Compound  Symmetry  Theory  Tensile modulus [GPa]
K2BaSrSb4  P3121, #152  ML-r²SCAN  32.3